{"formula": "amorphous 48.4HfO2-33.7TiO2-12.6SiO2-5.3Y2O3 (mol%)", "xc": "ML-r2SCAN with HSE06's shift", "remark": "a learned potential made the glass; this method failed a lab check", "n(633 nm)": 2.10}
{"formula": "zirconium tantalum carbide (Zr6Ta2C7)", "sg": "Fm-3m", "xc": "ML-DFT (r2SCAN)", "elastic modulus [GPa]": 409}